Estimated by a model fitted to DFT

AlAs (F-43m), N migration by the interstitial mechanism, zinc-blende, charge +1; estimated HSE06; hopping barrier for long-range diffusion 1.75 eV
HfZrO4 (Pc), first-neighbour pair formed by Ta occupying one Hf site and Na on the Hf sublattice, an ordered alloy; estimated HSE06 (remark: shallow levels aren't counted); ε(-3/-4) above the valence band maximum 5.48 eV
YOF (R-3m), Br migration by the interstitial mechanism, rhombohedral, charge -1; surrogate r2SCAN; migration energy 1.49 eV
BN (F-43m), nearest-neighbour pair of Al at a site normally held by B and the Fe interstitial; surrogate HSE06; energy lowering upon pairing, Al_B(0) + Fe_i(0) → Al_B–Fe_i(0) 0.41 eV
4H-SiC, S on Si's site next to interstitial O; surrogate HSE06 (remark: shallow levels aren't counted); thermodynamic charge transition level (+2/0) from the valence band 1.19 eV
cubic Y2O3 (Ia-3), complex of Al at an Y site and interstitial Na; ML-estimated HSE06; complex binding energy with E_F at mid-gap 0.52 eV
monoclinic HfO2, C_Hf substitutional defect and Nb at a site normally held by Hf on neighbouring sites; ML-predicted HSE06; defect-pair binding energy for C_Hf(-3) + Nb_Hf(-1) → C_Hf–Nb_Hf(-4) 0.47 eV
α-Al2O3, C on Al's site next to interstitial C; ML-HSE06 (remark: shallow levels aren't counted); +5/+3 thermodynamic level below the CBM 7.01 eV
GeO2, Pt interstitial in charge state +4, rutile; ML-predicted r2SCAN; kinetic barrier to long-range diffusion 2.01 eV
monoclinic ZrO2, B on Zr's site next to interstitial O; surrogate HSE06 (remark: shallow levels aren't counted); transition level above valence band (-1/-3) 2.62 eV
zinc-blende GaP (F-43m), Na_Ga-C_i complex; surrogate HSE06 (remark: shallow levels aren't counted); +1/0 ionization level above the VBM 0.12 eV
zircon (ZrSiO4), Zn_Si-Cr_i complex; ML-HSE06; energy gain upon Zn_Si(0) + Cr_i(+3) → Zn_Si–Cr_i(+3) 1.24 eV
β-Ga2O3 (C2/m), Li on Ga's site next to interstitial Na; estimated HSE06; binding energy for Li_Ga(0) + Na_i(+1) → Li_Ga–Na_i(+1) 0.72 eV
zinc-blende ZnSe, Fe replacing a Zn atom paired with Zn replacing a Se atom; ML-predicted HSE06; binding energy (positive if they attract) (Fermi level at the valence band's top) 0.28 eV
cubic Sc2O3, Ag_Sc-Lu_Sc pair; estimated HSE06 (remark: shallow levels aren't counted); transition level above valence band (+2/+1) 0.17 eV
InGaZnO4 (P2/m), complex of boron in place of one zinc atom and potassium substituting for zinc, an ordered alloy; ML-predicted HSE06; pair binding energy (B_Zn(+1) + K_Zn(+1) → B_Zn–K_Zn(+2)) 0.55 eV